Throughout this document, values are a machine-learned model's estimates of what the named functional would produce, not calculations or measurements. Some random noise has been added.

[estimated r2SCAN] The work of separation for BaO-ended BaZrO3(001) (cubic perovskite structure) coated with Ti(0001), with 8.0e14 H atoms per square centimetre at the boundary (remark: not checked against measurements) is 1.0 J/m2.
Within the estimated r2SCAN+rVV10 approximation, the impurity-modified work of separation for an interface holding 3.7e14 B atoms per square centimetre between Cu(111) and Mo2N(001) (anti-anatase structure) (remark: this method has passed no lab check, and failed one on pairs that react) takes the value 3.08 J/m².
We consider NbSi2(11-21) (C40 structure) coated with Au(111), with 4.3e14 atoms/cm² of H at the boundary (remark: this method has passed no lab check, and failed one on pairs that react), for which the estimated r2SCAN+rVV10 relaxed work of separation is about 2.15 J/m2.
Estimated work of adhesion (energy per area to part the interface into relaxed surfaces, leaving the impurity where the energy is lower) for Ni(111) on N-ended Ta2N(-12-11) (ε-Fe2N structure) with 3/4 ML of O where the two meet (remark: this method has passed no lab check, and failed one on pairs that react) (estimated r2SCAN+rVV10): 0.77 J/m².
